ML-hybrid DFT (HSE06) predicts that Zn3Si2Ag6GeTe3S9 (No. 1) has a high-frequency relative permittivity of 6.5.

ML-hybrid DFT (HSE06) predicts that barium digermanate (No. 2) has a high-frequency relative permittivity of 3.4.

ML-PBEsol+U predicts that NiAs2O6 (P-31m) has a high-frequency relative permittivity of 4.4.

ML-hybrid DFT (HSE06) gives palladium dioxide (No. 186) a high-frequency relative permittivity of 8.0.

ML-hybrid DFT (HSE06) gives BiSnCS4 (P21) a high-frequency relative permittivity of 8.

ML-DFT (r2SCAN) predicts that Zn8TeSe2S5 (No. 5) has an ε_∞ (r2SCAN) of 6.0.

ML-hybrid DFT (HSE06) gives SmTaO4 (I41/amd) a high-frequency relative permittivity of 3.5.

ML-hybrid DFT (HSE06) predicts that PbMn2O4 (P-1) has a high-frequency relative permittivity of 5.4.

ML-HSEsol gives BaScHfSbSe6 (Pc) a high-frequency relative permittivity of 9.

ML-hybrid DFT (HSE06) gives Ga2TiF6 (No. 164) a high-frequency relative permittivity of 3.5.

ML-hybrid DFT (HSE06) predicts that Sr3Al2WO9 (No. 164) has a high-frequency relative permittivity of 3.9.

ML-DFT (r2SCAN) predicts that Na9Li3PrY3Se12 (No. 16) has a high-frequency relative permittivity of 4.8.

ML-r2SCAN+U and HSE06 predicts that Pb2Co(SeO3)3 (No. 1) has a high-frequency relative permittivity of 4.0.

ML-DFT (r2SCAN) gives CaIn3Te2AsSe2 (No. 146) a high-frequency relative permittivity of 7.4.

ML-hybrid DFT (HSE06) gives LiAlSeS (No. 24) a high-frequency relative permittivity of 4.3.

ML-r2SCAN and r2SCAN+rVV10 predicts that Ga4GeSe4 (No. 82) has a high-frequency relative permittivity of 9.